Values estimated by a neural network for real and hypothetical materials:

ML-r²SCAN+U+rVV10 run on Cu4Co3AlO8 in R-3m, (0001) surface finished: surface energy = 2.1 J m-2
ML-r²SCAN on a learned potential's paths run on TiCoP in Pnma, Co migration by the interstitial mechanism, path: the easiest finished: migration barrier Em = 1.6 eV
ML-r2SCAN run on strontium tin nitride (Sr₇Sn₃N₂) in Cmmm, (041) facet finished: surface energy = 0.6 J m-2
ML-r2SCAN run on KPaO3 in R-3c finished: elastic shear modulus = 54 GPa
ML-r2SCAN run on a-SiO₂/a-HfO₂ (oxide layer: 50% Ac + 50% Sn) (remark: a learned potential made the glass; this method failed a lab check; the HfO2 is largely crystalline) finished: shift in threshold voltage = -0.40 V
ML-r²SCAN+rVV10 run on Sr₆Ag₉Sn₂₀Te₂₄F₁₆ in P2/m finished: formation energy = -1.2 eV atom⁻¹
ML-r²SCAN+rVV10 run on RuAl(110)/1L GaS finished: Wad (unrelaxed) = 1.2 J m-2
ML-HSE06 run on K₂Ca₉TlIn₃Te₁₂ in Ima2 finished: estimated band-gap energy = 1.0 eV